Predictions of a model fitted to DFT for possibly hypothetical materials (not first-principles results):

Crystal & Space group & Theory & Remark & Predicted band gap [eV] \\
\hline
TaTiRu & P21/m & ML-r2SCAN & - & 0.00 \\
Cs$_2$TlCaBr$_6$ & No. 147 & ML-r2SCAN & - & 0.33 \\
Ni5Pt3 & Immm & ML-r2SCAN & - & 0.00 \\
KBa$_2$F$_5$ & No. 8 & ML-r2SCAN+rVV10 & - & 6.70 \\
MnCrTiO$_6$ & No. 102 & ML-r2SCAN+U & - & 0.40 \\
Tl$_4$MnCl$_6$ & No. 128 & ML-r2SCAN+rVV10 & - & 2.86 \\
C22H12S4 & C2/c & ML-r2SCAN+rVV10 & - & 1.86 \\
Zr$_3$Ag$_2$Sn$_4$ & No. 10 & ML-r2SCAN & - & 0.00 \\
PtCuBe$_4$ & No. 216 & ML-BEEF-vdW & - & 0.00 \\
CuZnGaSe$_3$ & No. 20 & ML-r2SCAN+rVV10 & - & 0.80 \\
RbMgAs & No. 129 & ML-r2SCAN+rVV10 & - & 1.72 \\
Zr$_8$Nb$_3$In$_4$Os$_5$Ru$_{10}$ & No. 26 & ML-r2SCAN & - & 0.00 \\
La$_6$P$_2$SeS$_3$ & No. 12 & ML-r2SCAN+rVV10 & - & 0.00 \\
Gd$_2$MgMoO$_6$ & No. 14 & ML-r2SCAN & - & 0.46 \\
CsNdCdS3 & Cmcm & ML-r2SCAN+rVV10 & 4f levels left out & 3.00 \\
In$_7$Co$_8$Cu$_{16}$Rh & No. 143 & ML-r2SCAN+rVV10 & - & 0.00 \\
ZrPd2Au2 & C2/m & ML-r2SCAN & - & 0.00 \\
Cu5P2Ge & I4/mmm & ML-r2SCAN & - & 0.00 \\
CaAg$_4$P$_2$ & No. 65 & ML-r2SCAN & - & 0.00 \\
Ba$_2$ScNbO$_6$ & No. 225 & ML-r2SCAN & - & 3.19 \\
ScCo2B6 & Immm & ML-r2SCAN & - & 0.00 \\
Rh$_4$PdIn$_5$ & No. 123 & ML-r2SCAN & - & 0.00 \\
Pd$_2$Co$_2$Er & No. 139 & ML-r2SCAN & 4f levels left out & 0.00 \\
V$_9$Si$_6$Te$_8$Pd$_3$O$_{16}$ & No. 113 & ML-r2SCAN+U & - & 0.00 \\